Task: estimate the ML-r2SCAN+rVV10 result for Ir(111) on CaO(001) (rock salt structure) (remark: this method failed a lab check).
Answer: work of separation 1.04 J/m^2